Estimates for ideal, clean interfaces

Formula  Method  Remark  Work of separation W$_{sep}$ [J m⁻²]
cubic VH$_{2}$ (111) grown on orthorhombic Ti$_{3}$B$_{4}$ (001)  ML-estimated r²SCAN+rVV10  -  2.9
cubic IrAs$_{3}$ (110) grown on tetragonal Cu$_{2}$HgSiTe$_{4}$ (110)  ML-estimated r²SCAN+rVV10  -  1.8
Cmcm ZrGe2(010) on Fm-3m ZrB12(100)  ML-estimated r²SCAN+rVV10  -  3.4
Pm-3m Ni3Si(111) on Pm-3m NdHg(111)  ML-estimated r²SCAN+rVV10  -  2.7
trigonal IrGe$_{4}$ (0001) grown on hexagonal Dy (0001)  ML-estimated r²SCAN+rVV10  -  3.5
orthorhombic RuB$_{2}$ (001) grown on trigonal Ti$_{2}$O (01$\bar{1}$1)  ML-estimated r²SCAN+rVV10  -  4.2
cubic Pb (100) grown on tetragonal TiH$_{2}$ (101)  ML-estimated r²SCAN+rVV10  -  1
K(110) on ZrO2(−111) (baddeleyite structure)  ML-estimated r²SCAN+rVV10  this method failed a lab check: a work of adhesion's change between two substrates  0.6
cubic Ag (111) grown on SiO$_{2}$ (101) (I$\bar{4}$2d)  ML-estimated r²SCAN+rVV10  this method failed a lab check: work of separation  1.6
orthorhombic Ag$_{3}$Sn (100) grown on cubic Ni (100)  ML-estimated r²SCAN+rVV10  -  3
Cmcm YGe(010) on Pnma ThSe2(101)  ML-estimated r²SCAN+rVV10  this method failed a lab check: work of separation  1.2
tetragonal MgGeP$_{2}$ (001) grown on tetragonal BaZrN$_{2}$ (001)  ML-estimated r²SCAN+rVV10  -  1.6